Machine-learning estimates, not calculations

film of rock-salt InTe(100) on fcc Cu(111) by ML-estimated r2SCAN+rVV10 => work of separation 1.49 J/m²
film of tetragonal TiAl3(112) on HfO2(011) (Pbca) by ML-estimated r2SCAN+rVV10 (remark: this method failed a lab check: work of separation) => work of separation 1.46 J/m²
film of NaTl-type LiGa(111) on CsCl-type TmTl(111) by ML-estimated r2SCAN+rVV10 => work of separation 1.53 J/m²
Imm2 Cu2SnTe3(101) on P63mc ZnS(0001)A by ML-estimated r2SCAN+rVV10 (remark: this method failed a lab check: work of separation) => work of separation 0.64 J/m²
film of bcc Na(100) on tetragonal FePt(001) by ML-estimated r2SCAN+rVV10 => work of separation 1.82 J/m²
Im-3m V(110) on I4/mmm Rb2HgO2(001) by ML-estimated r2SCAN+rVV10 (remark: this method failed a lab check: work of separation) => work of separation 0.27 J/m²
Ag(111) coating on Al2SiO5(001) by ML-estimated r2SCAN+rVV10 (remark: this method failed a lab check: a work of adhesion's change between two substrates) => work of separation 0.64 J/m²
film of B2 TiRe(110) on pyrite-type PdAs2(110) by ML-estimated r2SCAN+rVV10 => work of separation 3.57 J/m²
P4/nmm BiOCl(001) on Pnma NdScO3(001) by ML-estimated r2SCAN+rVV10 => work of separation 0.62 J/m²
film of pyrochlore Lu2Sn2O7(110) on antiperovskite Sr3BiN(110) by ML-estimated r2SCAN+rVV10 => work of separation 1.63 J/m²
film of hexagonal TiB2(0001) on tetragonal BaS3(100) by ML-estimated r2SCAN+rVV10 (remark: this method failed a lab check: work of separation) => work of separation 4.49 J/m²
film of rhombohedral PdCoO2(01-15) on wurtzite CuI(0001)B by ML-estimated r2SCAN+rVV10 (remark: this method failed a lab check: work of separation) => work of separation 0.96 J/m²
Cu(111) coating on W2B(101) by ML-estimated r2SCAN+rVV10 (remark: this method has passed no lab check, and failed one on pairs that react) => work of separation 3.93 J/m²
Fm-3m ZrO2(110) on C2/c CaAl4O7(110) by ML-estimated r2SCAN+rVV10 => work of separation 2.1 J/m²
film of spinel ZnRh2O4(110) on tetragonal NiSi3P4(102) by ML-estimated r2SCAN+rVV10 => work of separation 2.68 J/m²
Fm-3m Ir(111) on Fd-3m YPt2(110) by ML-estimated r2SCAN+rVV10 => work of separation 3.91 J/m²
Na(110) coating on CaO(110) by ML-estimated r2SCAN+rVV10 (remark: this method failed a lab check: a work of adhesion's change between two substrates) => work of separation 0.84 J/m²
Au(111) coating on NaF(110) by ML-estimated r2SCAN+rVV10 (remark: this method failed a lab check: a work of adhesion's change between two substrates) => work of separation 0.5 J/m²
Fm-3m PtSn2(110) on P-4m2 AlInP2(112) [zincblende (110)] by ML-estimated r2SCAN+rVV10 (remark: this method failed a lab check: work of separation) => work of separation 0.93 J/m²
film of cubic HoTl(110) on tetragonal Mo2B(211) by ML-estimated r2SCAN+rVV10 => work of separation 3.06 J/m²
film of WC-type ZrTe(10-10) on monoclinic La2Si2O7(011) by ML-estimated r2SCAN+rVV10 (remark: this method failed a lab check: work of separation) => work of separation 0.34 J/m²
I4/mmm OsAl2(001) on P3121 GaPO4(0001) by ML-estimated r2SCAN+rVV10 => work of separation 2.58 J/m²
film of orthorhombic YSi(010) on tetragonal CuInS2(103) by ML-estimated r2SCAN+rVV10 (remark: this method failed a lab check: work of separation) => work of separation 2.06 J/m²
film of cubic ErNiSb(110) on tetragonal SnO2(110) by ML-estimated r2SCAN+rVV10 => work of separation 1.83 J/m²